Machine-learning estimates for materials that may not exist (not calculations)

Compound	Space group	System	Method	Remark	(−/0) charge transition level above the VBM [eV]
Na₃AgO₂	Ibam, orthorhombic	C dopant on an O site (C_O)	ML-r²SCAN with HSE06 band edges	further charges may be stable	2.0
Ba₃Al₄O₉	P-1, triclinic	Mg dopant on an Al site (Mg_Al)	ML-HSE06	further charges may be stable	0.9
TmScO₃	Ibca, orthorhombic	O vacancy (V_O)	ML-HSE06	further charges may be stable; 4f levels left out	5.4
lanthanum oxynitrate	Amm2, orthorhombic	N self-interstitial (Nᵢ)	ML-r²SCAN with HSE06 band edges	further charges may be stable	2.9
ordered Hf₀.₇₅Zr₀.₂₅O₂	P1, triclinic	Fe dopant on a Hf site (Fe_Hf)	ML-r²SCAN with HSE06 band edges	further charges may be stable	1.2
MgZn2Te3	Cc	Cu on Mg's site	ML-DD-RSH-CAM	further charges may be stable	0.7
Sr₂ScSbO₆	R-3, rhombohedral	Mn dopant on a Sb site (Mn_Sb)	ML-HSE06	further charges may be stable	0.7
CuMgVO₄	Cmcm, orthorhombic	Cu vacancy (Vac_Cu)	ML-r²SCAN with HSE06 band edges	further charges may be stable	0.6
calcium orthogermanate	I4/mmm, tetragonal	Li dopant on a Ca site (Li_Ca)	ML-r²SCAN with HSE06 band edges	further charges may be stable	1.1
Th₂HfO₆	P-3m1, trigonal	Hf vacancy (V_Hf)	ML-r²SCAN with HSE06 band edges	further charges may be stable	1.4
AgBiTeSe	Cc, monoclinic	B dopant on a Bi site (B_Bi)	ML-HSE06	further charges may be stable	0.5
CdZn7Se8	F-43m	As on Se's site	ML-HSE06	further charges may be stable	0.6
Ge₃TeSe₂	P3m1, trigonal	Al dopant on a Ge site (Al_Ge)	ML-HSE06	further charges may be stable	0.3
SmBiW₂O₉	Pnma, orthorhombic	Cr dopant on a W site (Cr_W)	ML-r²SCAN with HSE06 band edges	further charges may be stable; 4f levels left out	2.4
Ge3N4	P31c	Ga on Ge's site	ML-r²SCAN with HSE06 band edges	further charges may be stable	1.0
Be₂TaN₃	Cmc2₁, orthorhombic	Al dopant on a Be site (Al_Be)	ML-HSE06	further charges may be stable	3.6
ZnTl₂Te₄	I-4, tetragonal	Li dopant on a Zn site (Li_Zn)	ML-HSE06	further charges may be stable	0.0
neodymium oxychloride	P4/nmm, tetragonal	O self-interstitial (Oᵢ)	ML-HSE06	further charges may be stable; 4f levels left out	3.3
CaYAlTiO₆	Pc, monoclinic	Te dopant on an O site (Te_O)	ML-HSE06	further charges may be stable	4.2
Na₃YSc₂S₆	C2/m, monoclinic	Na self-interstitial (Naᵢ)	ML-r²SCAN+rVV10 with HSE06 band edges	further charges may be stable	3.0
K₂LiGa₃F₁₂	R-3m, rhombohedral	N dopant on a K site (N_K)	ML-r²SCAN with HSE06 band edges	further charges may be stable	5.1
aluminum selenate	R-3, rhombohedral	Pd dopant on a Se site (Pd_Se)	ML-DD-RSH-CAM	further charges may be stable	4.6
AgGaSeS	Cc, monoclinic	Ag-on-Ga antisite (Ag_Ga)	ML-HSE06	further charges may be stable	0.5
BiSiTe₃	R-3, rhombohedral	N dopant on a Te site (N_Te)	ML-HSE06	further charges may be stable	0.0